Output of a DFT surrogate for real and hypothetical materials (not calculations).

ML-r2SCAN predicts that the interface between Ti3Ta and a-HfO2 (remark: a learned potential made the glass; this method failed a lab check) has an effective work function of 3.60 eV.
ML-r2SCAN predicts that Al3Ir on amorphous HfO2 with 2 O/nm² between them (remark: a learned potential made the glass; this method failed a lab check) has an effective work function of 3.56 eV.
ML-r2SCAN gives the interface between Al3Lu and a-HfO2, interfacial oxygen 7 nm⁻² (remark: a learned potential made the glass; this method failed a lab check) an effective work function of 3.42 eV.
ML-r2SCAN gives the interface between crystalline Ti3Ir and a-Al2O3 (remark: a learned potential made the glass; this method failed a lab check) an effective work function of 3.89 eV.
ML-r2SCAN gives the interface between Cd3Al and a-SiO2 (remark: a learned potential made the glass; this method failed a lab check) an effective work function of 3.85 eV.
ML-r2SCAN predicts that the interface between crystalline NbTiC2 and a-ZrO2, interfacial oxygen 2 nm⁻² (remark: a learned potential made the glass; this method failed a lab check) has an effective work function of 4.50 eV.
ML-r2SCAN gives the interface between Ti3Al and a-ZrO2 (remark: a learned potential made the glass; this method failed a lab check) an effective work function of 3.76 eV.
ML-r2SCAN predicts that the interface between SnTa and a-Al2O3 (remark: a learned potential made the glass; this method failed a lab check) has an effective work function of 4.53 eV.
ML-r2SCAN predicts that the interface between largely disordered W3La and a-HfO2, interfacial oxygen 4.5 nm⁻² (remark: a learned potential made the glass; this method failed a lab check) has an effective work function of 3.51 eV.
ML-r2SCAN predicts that the interface between V3Mo and a-HfO2 (remark: a learned potential made the glass; this method failed a lab check) has an effective work function of 3.78 eV.
ML-r2SCAN predicts that largely disordered HfY on amorphous Al2O3 with 7 O/nm² between them (remark: a learned potential made the glass; this method failed a lab check) has an effective work function of 3.09 eV.
ML-r2SCAN gives the interface between Co3Ni and a-ZrO2 (remark: a learned potential made the glass; this method failed a lab check) an effective work function of 4.37 eV.